Output of a DFT surrogate for materials that may not exist.

Tl2CF2 (R-3m)
functional: ML-r2SCAN+rVV10
remark: without LO-TO splitting
highest phonon wavenumber at q = 0 (without LO–TO splitting): 1171 cm-1

amorphous Sb32Te58Se10
functional: ML-r2SCAN+D3
remark: a learned potential made the glass
formation energy per atom: -0.02 eV atom⁻¹

Sr2InNbO6 (Fm-3m), In migration by the interstitial mechanism, charge: 3, path: the easiest
functional: ML-HSE06 on a learned potential's paths
migration barrier: 0.81 eV

junction between InGaSb (43.75% In) and In<sub>0.125</sub>Al<sub>0.875</sub>As<sub>0.1875</sub>Sb<sub>0.8125</sub>, (110) orientation, at the in-plane lattice constant of GaSb
functional: ML-HSE06 with spin–orbit coupling
remark: this method failed a lab check
conduction-band offset (second layer minus the first layer): 0.48 eV

amorphous Al0.7Mg0.3O1.35 on monolayer MoSe2
functional: ML-r2SCAN with hybrid band edges
remark: a learned potential made the glass; this method failed a lab check
electron barrier height: 2.18 eV

ordered InSiSe<sub>1.5</sub>S<sub>1.5</sub> (P4<sub>1</sub>2<sub>1</sub>2)
functional: ML-r2SCAN meta-GGA
hole mass: 2.31 m₀

Cu3Fe4AmO12 (P4/nmm)
functional: ML-HSE06 hybrid DFT
predicted band-gap energy: 1.31 eV

MnP<sub>3</sub>O<sub>9</sub>(011) surface (P-1)
functional: ML-RPBE
adsorption energy of CO calculated with the RPBE functional: -0.43 eV

amorphous 74B<sub>2</sub>O<sub>3</sub>·26La<sub>2</sub>O<sub>3</sub>
functional: ML-r2SCAN+rVV10
remark: a learned potential made the glass
formation energy per atom: -2.94 eV atom⁻¹

RbHoCdSe3 (Cmcm), (010) surface
functional: ML-r2SCAN+rVV10
surface formation energy: 0.34 J m⁻²

Sc2Mg3Zr (P4/mmm)
functional: ML-r2SCAN meta-GGA
predicted band-gap energy: 0.00 eV

TiTeO<sub>4</sub> (Pna2<sub>1</sub>)
functional: ML-r2SCANh
remark: without LO-TO splitting
highest phonon wavenumber at q = 0 (without LO–TO splitting): 854 cm-1

V<sub>2</sub>PbSrO<sub>7</sub> (Pc)
functional: ML-r2SCAN meta-GGA
clamped-ion permittivity ε<sub>∞</sub> computed with the r2SCAN functional: 4.12

CsWO2(NO3)3 (C2)
functional: ML-HSE06 hybrid DFT
ε<sub>∞</sub>: 2.40

WMo2O6 (P42/mnm)
functional: ML-r2SCAN meta-GGA
direction-averaged phonon thermal conductivity of the isotopically pure crystal at 300 K from the Boltzmann transport equation with r2SCAN: 14.7 W/m-K

film of Sr(0001) on RbF(100)
functional: ML-r2SCAN+rVV10 with HSE06 band edges
remark: this method failed a lab check
n-type SBH: 0.44 eV

GaCd<sub>2</sub>LiSe<sub>4</sub> (I-42m)
functional: ML-r2SCAN meta-GGA
clamped-ion permittivity ε<sub>∞</sub> computed with the r2SCAN functional: 5.80

ScNi2Ga on InGaP2(001)
functional: ML-r2SCAN with HSE06 band edges
remark: this method failed a lab check
n-type SBH: 0.54 eV

amorphous Sb38As25S34Se3
functional: ML-HSE06 hybrid DFT
remark: a learned potential made the glass
predicted energy gap excluding band tails: 1.76 eV

largely disordered Sc<sub>3</sub>Ni deposited on a-Al<sub>2</sub>O<sub>3</sub>
functional: ML-r2SCAN meta-GGA
remark: a learned potential made the glass; this method failed a lab check
eWF: 3.35 eV

Mo<sub>8</sub>DyGd<sub>3</sub>Na<sub>4</sub>O<sub>32</sub> (Cc)
functional: ML-r2SCANh
remark: without LO-TO splitting
highest phonon wavenumber at q = 0 (without LO–TO splitting): 977 cm-1

MnCaSi<sub>2</sub>O<sub>6</sub>(010) surface (C2/c), from the bulk band edges
functional: ML-r2SCAN+U
VBM depth below vacuum: 5.80 eV

Ni<sub>2</sub>B<sub>2</sub>O<sub>5</sub> (P-1)
functional: ML-r2SCAN+U and HSE06
static dielectric constant κ: 7.1

C<sub>10</sub>H<sub>6</sub>BrNO<sub>2</sub> (P-1)
functional: ML-r2SCAN meta-GGA
static dielectric constant κ: 4.42